Compound  Symmetry  System  Method  Remark  Result
tetragonal ZrNi2P2  I4/mmm  -  ML-r2SCAN  -  optical reflectivity R at 650 nm 53 %
hexagonal NiWN2  P63/mmc  neutral N vacancy defect  ML-r2SCAN  -  net moment change per monovacancy (ΔM_vac) 0.90 μ_B
orthorhombic TbCr2SnRuO12  Immm  -  ML-r2SCAN  4f levels left out  band gap Eg neglecting spin-orbit coupling (r2SCAN) 1.2 eV
orthorhombic Sc2Ni3Ga3  Pmmm  -  ML-r2SCAN  -  ρ_calc 6.8 g/cc
Cu5RhY4  P4/mmm  -  ML-r2SCAN  -  optical reflectivity R at 633 nm 53 %
trigonal Pd6AuBi  P321  -  ML-r2SCAN  -  imaginary dielectric function ε2 (interband only) at 1.25 eV 40
SrBiAgS3  Pnma  -  ML-r2SCAN  -  estimated hydrostatic deformation potential of the gap (dE_g/dlnV) -1.2 eV
rhombohedral Mn4Ir11Ga5  R-3m  -  ML-r2SCAN  -  Poisson ratio 0.31
orthorhombic EuGa2Se2S2  Cccm  -  ML-r2SCAN+rVV10  -  ΔE to next VB (same spin) 0.00 eV
orthorhombic Na3Ga3Sb4  Cccm  -  ML-r2SCAN  -  F_vib(100 K) 15 meV/atom
Sc4Os7Ga6  P1  -  ML-r2SCAN  -  d ln μ/d ln V of the magnetic moment μ 3.5
VSi-terminated A15-type V3Si(001)/Pd(001) interface  -  -  ML-r2SCAN+rVV10  this method failed a lab check  Young's contact angle 0 °